Approximate values: calculated results with some random noise added.

For an oxygen–sulfur defect pair (O<sub>N</sub>–S<sub>N</sub>) in cubic BN, the binding energy (positive if they attract) (Fermi level at mid-gap) at the approximate HSE06 level of theory is -0.81 eV.
The short answer is that the approximate r2SCAN segregation energy (from the interior of GaAs) for Sb replacing As at the interface between In<sub>0.25</sub>Ga<sub>0.75</sub>As and the GaAs(001) substrate (0.78·10¹⁴ at./cm²) is about 0.0 eV.
The table lists the approximate r2SCAN+rVV10 work of separation for Cr (110) on a ScN (001) substrate (remark: this method failed its lab check) as about 1.7 J/m².
Note that the approximate HSE06 + spin-orbit coupling electron barrier from the first layer into the second for the junction between GaAsP (P content 6.25%) and AlGaAs (Al content 43.75%), (001) orientation, at the in-plane lattice constant of GaAs is about 0.4 eV.
The approximate r2SCAN+rVV10 with HSE06 band edges prediction for the conduction offset (film less substrate) of BeSiN<sub>2</sub> (100) [Pna2<sub>1</sub>] on Ta<sub>2</sub>O<sub>5</sub> (100) [C2/c] is 3.28 eV.
When a hafnium dopant on an aluminum site in AlN is treated with approximate r2SCAN, the transition level above valence band (0/-1) is 4.98 eV.
With exchange and correlation described by approximate r2SCAN, the binding energy (positive if they attract) (Sb_Ge(+1) + v_Ge(0) → Sb_Ge–v_Ge(+1)) for an antimony–vacancy defect pair (Sb<sub>Ge</sub>–Va<sub>Ge</sub>) in argutite (GeO<sub>2</sub>) (remark: the host may rearrange around Sb_Ge–v_Ge(+1); v_Ge(0) can rearrange into a lower defect; the host may rearrange around v_Ge(0); v_Ge can rearrange into a lower defect) is about 0.80 eV.
Property: transition level above valence band (-2/-3); system: an indium-vacancy complex (In<sub>Ge</sub>–Va<sub>Ge</sub>) in Ge; approximate HSE06 value: about 0.61 eV.
Q: What is the approximate r2SCAN (VASP, unrelaxed) segregation energy from the bulk for As_i in the a-Ti<sub>0.50</sub>Si<sub>0.50</sub> layer of a contact to Si (site 3, coordination 2 Ti + 6 Si, sample 6)? A: about 3.4 eV.
Evaluating the metastable transition level below conduction band (+1/0) for an arsenic–arsenic defect pair (As<sub>Ga</sub>–As<sub>Ga</sub>) in GaAs (remark: the host may rearrange around As_Ga–As_Ga(0)) with approximate HSE06 gives 0.8 eV.
With approximate r2SCAN, the segregation energy (from the interior of Si) for Sn in place of Ge or Si at the interface of Si on Si0.75Ge0.25(001) (1.66×10¹⁴ per cm²) (remark: the alloy is an ordered stand-in) is about -0.03 eV.
The short answer is that the approximate HSE06 binding energy (positive if they attract) (between neutral defects) for a carbon–indium defect pair (C<sub>O</sub>–In<sub>Hf</sub>) in m-HfO<sub>2</sub> is about 3.0 eV.
If approximate r2SCAN+rVV10 with HSE06 band edges is used for the 2D heterostructure PtTeSe/Mo<sub>0.75</sub>W<sub>0.25</sub>S<sub>2</sub>, the resulting electron barrier from the lower sheet into the upper is -0.4 eV.
